Estimates for ideal, clean interfaces

ML-estimated r²SCAN+rVV10 predicts that RbBr(100)/SrNiF6(10-10) has an ideal work of separation (W_sep) of 0.4 J m⁻².
ML-estimated r²SCAN+rVV10 gives P63/mmc Ti2GaN(0001) on P-3m1 Sm2O2S(0001) (remark: this method failed a lab check: work of separation) an ideal work of separation (W_sep) of 2.7 J m⁻².
ML-estimated r²SCAN+rVV10 predicts that Fm-3m CoSi2(111) on Pm-3m YB6(111) has an ideal work of separation (W_sep) of 2.2 J m⁻².
ML-estimated r²SCAN+rVV10 gives Y(0001) on Ti-ended Ti2AlN(0001) (211 MAX structure) (remark: this method has passed no lab check, and failed one on pairs that react) a separation work of 3.3 J m⁻².
ML-estimated r²SCAN+rVV10 gives ScGe(001)/CuInS2(101) (remark: this method failed a lab check: work of separation) an ideal work of separation (W_sep) of 1.5 J m⁻².
ML-estimated r²SCAN+rVV10 predicts that Ru2Si(010)/cubic ZnS(110) (remark: this method failed a lab check: work of separation) has an ideal work of separation (W_sep) of 1.7 J m⁻².
ML-estimated r²SCAN+rVV10 predicts that P6/mmm NbAu2(10-11) on I4/mmm Pt2Si(112) has an ideal work of separation (W_sep) of 3.1 J m⁻².
ML-estimated r²SCAN+rVV10 gives Bi(0001) on KCl(110) (rock salt structure) (remark: this method failed a lab check: a work of adhesion's change between two substrates) a separation work of 0.2 J m⁻².
ML-estimated r²SCAN+rVV10 predicts that CuAu(101) on CoSi2(111) (fluorite structure) (remark: this method has passed no lab check, and failed one on pairs that react) has a separation work of 2.8 J m⁻².
ML-estimated r²SCAN+rVV10 predicts that Cr3Si(111)/Cu3Sn(021) has an ideal work of separation (W_sep) of 3.4 J m⁻².
ML-estimated r²SCAN+rVV10 predicts that LiCl(100)/CdCN2(01-12) has an ideal work of separation (W_sep) of 0.6 J m⁻².
ML-estimated r²SCAN+rVV10 gives TiAl(001)/PtGe(001) an ideal work of separation (W_sep) of 3.9 J m⁻².
ML-estimated r²SCAN+rVV10 gives SrMg(111)/InGa3N4(010) [wurtzite (11-20)] (remark: this method failed a lab check: work of separation) an ideal work of separation (W_sep) of 2.1 J m⁻².
ML-estimated r²SCAN+rVV10 gives ScGe(001)/GeSb2Te4(0001) (remark: this method failed a lab check: work of separation) an ideal work of separation (W_sep) of 0.8 J m⁻².
ML-estimated r²SCAN+rVV10 gives ThIr5(0001)/CdTe(111)A (remark: this method failed a lab check: work of separation) an ideal work of separation (W_sep) of 2.2 J m⁻².
ML-estimated r²SCAN+rVV10 predicts that Rh(100)/Pm(0001) has an ideal work of separation (W_sep) of 4.5 J m⁻².